{"compound": "Au2O3", "space_group": "Fdd2", "system": "hydrogen in an interstitial position (H_i)", "method": "ML-DD-RSH-CAM", "remark": "further charges may be stable", "(+/0) defect level above the top of the valence band [eV]": 2.15}
{"compound": "SrCaZnP2", "space_group": "Cmc2_1", "system": "manganese on the zinc site (Mn_Zn)", "method": "ML-r2SCAN with HSE06 band edges", "remark": "further charges may be stable", "(+/0) defect level above the top of the valence band [eV]": 0.08}
{"compound": "Ag2ZnIn2S5", "space_group": "Cm", "system": "gallium on the zinc site (Ga_Zn)", "method": "ML-HSE06 hybrid DFT", "remark": "further charges may be stable", "(+/0) defect level above the top of the valence band [eV]": 1.21}
{"compound": "KLiC2", "space_group": "Pnma", "system": "carbon interstitial (C_i)", "method": "ML-DD-RSH-CAM", "remark": "further charges may be stable", "(+/0) defect level above the top of the valence band [eV]": 3.74}
{"compound": "KY3F10", "space_group": "Fm-3m", "system": "O on F's site", "method": "ML-HSE06 hybrid DFT", "remark": "further charges may be stable", "(+/0) defect level above the top of the valence band [eV]": 1.69}
{"compound": "chalcopyrite BeGeP2", "system": "copper on the beryllium site (Cu_Be)", "method": "ML-r2SCAN with HSE06 band edges", "remark": "further charges may be stable", "(+/0) defect level above the top of the valence band [eV]": 0.08}
{"compound": "Hf3N4", "space_group": "I-43d", "system": "carbon on the nitrogen site (C_N)", "method": "ML-HSE06 hybrid DFT", "remark": "further charges may be stable", "(+/0) defect level above the top of the valence band [eV]": 0.30}
{"compound": "NaMg6GaS8", "space_group": "Fm-3m", "system": "chlorine on the sulfur site (Cl_S)", "method": "ML-HSE06 hybrid DFT", "remark": "further charges may be stable", "(+/0) defect level above the top of the valence band [eV]": 2.40}
{"compound": "Sr2GaAlSe5", "space_group": "Cmc2_1", "system": "bismuth on the selenium site (Bi_Se)", "method": "ML-HSE06 hybrid DFT", "remark": "further charges may be stable", "(+/0) defect level above the top of the valence band [eV]": 1.23}
{"compound": "MgIn2F8", "space_group": "P21/c", "system": "interstitial F", "method": "ML-HSE06 hybrid DFT", "remark": "further charges may be stable", "(+/0) defect level above the top of the valence band [eV]": 1.28}
{"compound": "MgSeO3", "space_group": "Pnma", "system": "chlorine on the oxygen site (Cl_O)", "method": "ML-r2SCAN with HSE06 band edges", "remark": "further charges may be stable", "(+/0) defect level above the top of the valence band [eV]": 2.87}
{"compound": "FeSi4As4", "space_group": "P1", "system": "Ge on As's site", "method": "ML-HSE06 hybrid DFT", "remark": "further charges may be stable", "(+/0) defect level above the top of the valence band [eV]": 0.20}